Machine-learning estimates, not calculations

1. PbF2(111) [Fm-3m]/SrZn2P2(0001) [P-3m1] interface: estimated r2SCAN+rVV10 interfacial work of separation 0.93 J/m^2
2. R-3m KSmS2(0001) on Cmcm DyCl3(001): estimated r2SCAN+rVV10 interfacial work of separation 0.3 J/m^2
3. Ga(010) in contact with rock salt-structured ZrC(110): estimated r2SCAN+rVV10 (remark: this method has passed no lab check, and failed one on pairs that react) interfacial work of separation 3.39 J/m^2
4. Ta(110) in contact with C-ended tungsten carbide-structured WC(0001): estimated r2SCAN+rVV10 (remark: this method has passed no lab check, and failed one on pairs that react) interfacial work of separation 8.33 J/m^2
5. Co2MnGa(110) [Fm-3m]/Hf(0001) [P63/mmc] interface: estimated r2SCAN+rVV10 interfacial work of separation 4.51 J/m^2
6. CuAu(101) [P4/mmm]/Ca2Si(100) [Pnma] interface: estimated r2SCAN+rVV10 (remark: this method failed a lab check: work of separation) interfacial work of separation 1.7 J/m^2
7. P63/mmc Zr2InN(0001) on Fm-3m Na2O(111): estimated r2SCAN+rVV10 (remark: this method failed a lab check: work of separation) interfacial work of separation 0.58 J/m^2
8. Al6Ge5(10-11) [R-3c]/InGaSb2(100) [P-4m2] [zincblende (110)] interface: estimated r2SCAN+rVV10 interfacial work of separation 1.12 J/m^2
9. Pnma NiGe(001) on R-3m CuGaO2(11-20): estimated r2SCAN+rVV10 (remark: this method failed a lab check: work of separation) interfacial work of separation 1.38 J/m^2
10. MoN(11-20) [P63mc]/MoO2(10-1) [P21/c] interface: estimated r2SCAN+rVV10 interfacial work of separation 3 J/m^2
11. Ni(111) [Fm-3m]/Ti3Se4(11-20) [P63/m] interface: estimated r2SCAN+rVV10 interfacial work of separation 1.83 J/m^2
12. SmRh(100) [Pm-3m]/Yb(100) [Fm-3m] interface: estimated r2SCAN+rVV10 interfacial work of separation 2.79 J/m^2